Rough figures, taken from calculations and perturbed at random

The Mg-N pair (Mg_Al–N_O) in alpha-aluminum(III) oxide [R3̄c] was studied in approximate HSE06 hybrid DFT, where its binding energy Eb for Mg_Al⁻ + N_O²⁺ ⇌ (Mg_Al–N_O)⁺ (positive if bound) equals 1.25 eV.
Migration of the C_O–V_O pair in orthorhombic HfO₂ (hafnium(IV) oxide) [Pca2₁] (polar orthorhombic, charge state -2) was studied in approximate HSE06 hybrid DFT, where its energy barrier for migration along [0 0 1] equals 3.26 eV.
Within approximate HSE06 hybrid DFT, the Cl-F pair (Cl_O–Fᵢ) in monoclinic zirconium(IV) oxide is found to have a (2+/0) CTL above the VBM of 1.75 eV.